Approximate values: calculated results with some random noise added.

The approximate r²SCAN with HSE06 band edges functional places the n-SBH for RhSi on Si(110), with segregated In (remark: this method failed its lab check) at 1.06 eV.
Question: For orthorhombic PtGe2(101) deposited on half-Heusler YNiSb(100) (remark: this method failed a lab check: a barrier's change between two metals on one substrate), what is the n-SBH in approximate r²SCAN+rVV10 with HSE06 band edges? Answer: about 0.33 eV.
For the n-SBH of TaN(10-10) [P-6m2] deposited on monoclinic Ga2O3(100) (remark: this method failed a lab check: a barrier's change between two metals on one substrate), approximate r²SCAN+rVV10 with HSE06 band edges yields about 1.08 eV.
What does approximate r²SCAN+rVV10 with HSE06 band edges give for the n-SBH of wurtzite-structured ZnO(10−10) with an Ag(001) overlayer? about 0.3 eV.
For hexagonal C(0001) deposited on tetragonal CaMoO4(001) (remark: this method failed a lab check: a barrier's change between two metals on one substrate), the approximate r²SCAN+rVV10 with HSE06 band edges n-SBH is about 0.91 eV.
Note that the approximate r²SCAN+rVV10 with HSE06 band edges n-SBH for β-Ta2N(10-10) deposited on cubic Lu2O3(100) (remark: this method failed a lab check: a barrier's change between two metals on one substrate) is about 1.37 eV.
Modelling orthorhombic YGe(001) deposited on monoclinic ZrS3(001) (remark: this method failed a lab check: a barrier's change between two metals on one substrate) with approximate r²SCAN+rVV10 with HSE06 band edges, one finds that the n-SBH is 0.7 eV.
Approximate r²SCAN+rVV10 with HSE06 band edges predicts the n-SBH for K-terminated cubic perovskite-structured KMgF3(001) with a Ce(111) overlayer to be about 2.50 eV.
According to approximate r²SCAN+rVV10 with HSE06 band edges, the n-SBH for rhombohedral LaCuO3(01-12) deposited on monoclinic InGa3N4(010) [wurtzite (11-20)] (remark: this method failed a lab check: a barrier's change between two metals on one substrate) equals about 2.00 eV.
Applied to orthorhombic Cu2SnTe3(010) deposited on pyrite-type PtAs2(110) (remark: this method failed a lab check: a barrier's change between two metals on one substrate), approximate r²SCAN+rVV10 with HSE06 band edges gives the n-SBH as 0.7 eV.
With the approximate r²SCAN+rVV10 with HSE06 band edges functional, the n-SBH for sinoite-structured Si2N2O(110) with a Pd(111) overlayer works out to about 4.5 eV.
In the case of cubic TiC(100) deposited on triclinic In4Sn3O12(01-1) (remark: this method failed a lab check: a barrier's change between two metals on one substrate), the n-SBH from approximate r²SCAN+rVV10 with HSE06 band edges is about -0.7 eV.
Property: n-SBH; system: P3112 V6C5(0001) on P42/nmc ZrO2(001) (remark: this method failed a lab check: a barrier's change between two metals on one substrate); approximate r²SCAN+rVV10 with HSE06 band edges value: 1.1 eV.
